Approximate values from a learned model for real and hypothetical materials (not simulated directly):

With ML-r2SCAN, we obtain for W0.7Pd0.24B0.06 glass (remark: a learned potential made the glass) a dens. of 16.38 g cm⁻³.

Calculations on W0.6Ni0.28Al0.12 glass with ML-r2SCAN (remark: a learned potential made the glass) yield a dens. of 15.10 g cm⁻³.